HfZrRu2H6 (space group Fm-3m) by ML-r²SCAN → Drude plasma energy ħΩ_p 5.20 eV
GdMgTiPt6 (space group I4mm) by ML-r²SCAN → Drude plasma energy ħΩ_p 3.80 eV
ZrPdAu (space group Pnma) by ML-r²SCAN → Drude plasma energy ħΩ_p 3.69 eV
K2Pt8P (space group Amm2) by ML-r²SCAN → Drude plasma energy ħΩ_p 3.44 eV